Q: What does ML-r²SCAN give for the (11-1) surface of Rb6Mg6SeS2O6 [P-1]?
A: The ionization energy is 2.99 eV.